Approximate values: calculated results with some random noise added.

Checked the approximate dielectric-dependent hybrid + SOC conduction band offset (La<sub>0.5</sub>Y<sub>0.5</sub>Ga<sub>0.5</sub>Sc<sub>0.5</sub>O<sub>3</sub> relative to Sr<sub>0.5</sub>Ca<sub>0.5</sub>SnO<sub>3</sub>) for Sr0.5Ca0.5SnO3/La0.5Y0.5Ga0.5Sc0.5O3 on La0.5Y0.5Ga0.5Sc0.5O3(001) (remark: this method failed a lab check: barrier for electrons) and got about 2.5 eV.
For reference, the approximate HSE06 + SOC conduction band offset (In<sub>0.3125</sub>Ga<sub>0.6875</sub>As<sub>0.8125</sub>P<sub>0.1875</sub> relative to In<sub>0.5625</sub>Al<sub>0.4375</sub>P) for In0.5625Al0.4375P/In0.3125Ga0.6875As0.8125P0.1875 on InP(001) is -0.73 eV.
In the case of the In<sub>x</sub>Al<sub>1−x</sub>P (x = 0.875)–In<sub>x</sub>Al<sub>1−x</sub>P (x = 0.375) heterointerface grown on GaAs(001), the conduction band offset (In<sub>0.375</sub>Al<sub>0.625</sub>P relative to In<sub>0.875</sub>Al<sub>0.125</sub>P) from approximate HSE06 + SOC is about 0.1 eV.
The conduction band offset (AlAs<sub>0.125</sub>P<sub>0.875</sub> relative to GaAs<sub>0.1875</sub>P<sub>0.8125</sub>) obtained with approximate HSE06 + SOC for GaAs0.1875P0.8125/AlAs0.125P0.875 on GaP(001) is -0.48 eV.
We consider the Al<sub>0.9375</sub>Ga<sub>0.0625</sub>As<sub>0.5</sub>Sb<sub>0.5</sub>–GaSb heterointerface grown on GaSb(110), for which the approximate HSE06 + SOC conduction band offset (GaSb relative to Al<sub>0.9375</sub>Ga<sub>0.0625</sub>As<sub>0.5</sub>Sb<sub>0.5</sub>) is 0.04 eV.
We consider Al0.625Ga0.375As0.125Sb0.875/In0.5Al0.5As0.75Sb0.25 on InAs(001), for which the approximate HSE06 + SOC conduction band offset (In<sub>0.5</sub>Al<sub>0.5</sub>As<sub>0.75</sub>Sb<sub>0.25</sub> relative to Al<sub>0.625</sub>Ga<sub>0.375</sub>As<sub>0.125</sub>Sb<sub>0.875</sub>) is -0.92 eV.
The approximate HSE06 + SOC prediction for the conduction band offset (GaAs<sub>0.6875</sub>P<sub>0.3125</sub> relative to In<sub>0.5</sub>Al<sub>0.5</sub>P) of the In<sub>x</sub>Al<sub>1−x</sub>P (x = 0.5)–GaAs<sub>1−x</sub>P<sub>x</sub> (x = 0.3125) heterointerface grown on GaAs(001) is 0.1 eV.
If you need the conduction band offset (β-Al<sub>1.5</sub>Ga<sub>0.5</sub>O<sub>3</sub> relative to β-Al<sub>0.25</sub>Ga<sub>1.75</sub>O<sub>3</sub>) for β-Al0.25Ga1.75O3/β-Al1.5Ga0.5O3 on β-AlGaO3(−201), approximate dielectric-dependent hybrid + SOC gives about 1.04 eV.
Approximate HSE06 + SOC conduction band offset (In<sub>0.9375</sub>Al<sub>0.0625</sub>P relative to In<sub>0.75</sub>Al<sub>0.25</sub>As<sub>0.375</sub>P<sub>0.625</sub>) for the In<sub>0.75</sub>Al<sub>0.25</sub>As<sub>0.375</sub>P<sub>0.625</sub>–In<sub>x</sub>Al<sub>1−x</sub>P (x = 0.9375) heterointerface grown on In<sub>0.9375</sub>Al<sub>0.0625</sub>P(001): about 0.01 eV.
Next is the AlAs<sub>1−x</sub>Sb<sub>x</sub> (x = 0.6875)–Al<sub>0.0625</sub>Ga<sub>0.9375</sub>As<sub>0.3125</sub>Sb<sub>0.6875</sub> heterointerface grown on GaSb(001), where approximate HSE06 + SOC puts the conduction band offset (Al<sub>0.0625</sub>Ga<sub>0.9375</sub>As<sub>0.3125</sub>Sb<sub>0.6875</sub> relative to AlAs<sub>0.3125</sub>Sb<sub>0.6875</sub>) at -0.36 eV.
For the conduction band offset (β-AlGaO<sub>3</sub> relative to β-Al<sub>1.25</sub>In<sub>0.25</sub>Ga<sub>0.5</sub>O<sub>3</sub>) of β-Al1.25In0.25Ga0.5O3/β-AlGaO3 on β-Al1.25In0.25Ga0.5O3(−201), approximate dielectric-dependent hybrid + SOC yields -0.20 eV.
Approximate HSE06 + SOC puts the conduction band offset (GaN relative to In<sub>0.125</sub>Ga<sub>0.875</sub>N) for In0.125Ga0.875N/GaN on GaN(10−10) at 0.33 eV.
The conduction band offset (Al<sub>0.875</sub>Ga<sub>0.125</sub>As relative to Al<sub>0.4375</sub>Ga<sub>0.5625</sub>As) that approximate HSE06 + SOC assigns to Al0.4375Ga0.5625As/Al0.875Ga0.125As on GaAs(001) is -0.14 eV.
Turning to the In<sub>x</sub>Ga<sub>1−x</sub>P (x = 0.375)–Al<sub>0.9375</sub>Ga<sub>0.0625</sub>As<sub>0.5</sub>P<sub>0.5</sub> heterointerface grown on GaAs(001), the approximate HSE06 + SOC conduction band offset (Al<sub>0.9375</sub>Ga<sub>0.0625</sub>As<sub>0.5</sub>P<sub>0.5</sub> relative to In<sub>0.375</sub>Ga<sub>0.625</sub>P) amounts to -0.4 eV.
For reference, the approximate HSE06 + SOC conduction band offset (InP relative to In<sub>0.875</sub>Ga<sub>0.125</sub>As<sub>0.625</sub>P<sub>0.375</sub>) for the In<sub>0.875</sub>Ga<sub>0.125</sub>As<sub>0.625</sub>P<sub>0.375</sub>–InP heterointerface grown on InP(001) is about 0.09 eV.
Estimated conduction band offset (GaAs<sub>0.6875</sub>P<sub>0.3125</sub> relative to In<sub>0.125</sub>Al<sub>0.875</sub>P) for the In<sub>x</sub>Al<sub>1−x</sub>P (x = 0.125)–GaAs<sub>1−x</sub>P<sub>x</sub> (x = 0.3125) heterointerface grown on GaAs(001) (approximate HSE06 + SOC): 0.50 eV.
The approximate HSE06 + SOC functional places the conduction band offset (Al<sub>0.6875</sub>Ga<sub>0.3125</sub>As<sub>0.5625</sub>P<sub>0.4375</sub> relative to In<sub>0.625</sub>Al<sub>0.375</sub>P) for In0.625Al0.375P/Al0.6875Ga0.3125As0.5625P0.4375 on GaAs(001) at -0.35 eV.
Modelling the β-(Al<sub>x</sub>Ga<sub>1−x</sub>)<sub>2</sub>O<sub>3</sub> (x = 0.125)–β-(In<sub>x</sub>Ga<sub>1−x</sub>)<sub>2</sub>O<sub>3</sub> (x = 0.125) heterointerface grown on β-In<sub>0.25</sub>Ga<sub>1.75</sub>O<sub>3</sub>(010) with approximate dielectric-dependent hybrid + SOC, one finds that the conduction band offset (β-In<sub>0.25</sub>Ga<sub>1.75</sub>O<sub>3</sub> relative to β-Al<sub>0.25</sub>Ga<sub>1.75</sub>O<sub>3</sub>) is about -0.32 eV.
